ML-r2SCAN+rVV10 predicts that K3NpPu2Te6 (space group C2/m) has a spontaneous magnetization of 0.37 T.

ML-r²SCAN predicts that Pt2Ir6Ni4InHf3 (space group P4/mmm, No. 123) has an ε2 at 633 nm of 28.

ML-r2SCAN+rVV10 shifted to the HSE06 gap predicts that MgCs2Te2 (space group Pnma, No. 62) has a refractive index at 589 nm for light polarized along c of 2.2.

ML-r²SCAN gives Sc4GeTe3 (space group P63/mmc) a density of states at the Fermi level of 0.49 per eV per atom.